Formula, Symmetry, Theory, Estimated bandgap [eV]
NaYMgCl6, No. 163, ML-HSE06, 6.47